Surrogate-model predictions

ML-predicted r2SCAN+rVV10 run on SrHfO3 (010)/AcOCl (001) interface finished: work of separation per unit area = 0.77 J m⁻²
ML-predicted r2SCAN+rVV10 run on Pm-3m Ni3Ge(100) on Fm-3m BaF2(110) (remark: this method failed a lab check: work of separation) finished: work of separation per unit area = 0.6 J m⁻²
ML-predicted r2SCAN+rVV10 run on Al-ended Ti3AlC2 (0001)/Pt3Sn (111) interface (remark: this method has passed no lab check, and failed one on pairs that react) finished: interface separation energy = 3.75 J m⁻²
ML-predicted r2SCAN+rVV10 run on R32 Ni3Se2(01-12) on Fm-3m YSb(100) finished: work of separation per unit area = 0.58 J m⁻²
ML-predicted r2SCAN+rVV10 run on P2/c YTaO4(001) on I4/mmm CaO2(001) finished: work of separation per unit area = 0.86 J m⁻²
ML-predicted r2SCAN+rVV10 run on Cu (100)/Nb5Si3 (110) interface finished: work of separation per unit area = 3.57 J m⁻²
ML-predicted r2SCAN+rVV10 run on Pnma Pd3B(010) on P42/mnm SnO2(101) (remark: this method failed a lab check: work of separation) finished: work of separation per unit area = 2.01 J m⁻²
ML-predicted r2SCAN+rVV10 run on LaScO3 (001)/SrHfO3 (001) interface finished: work of separation per unit area = 3.42 J m⁻²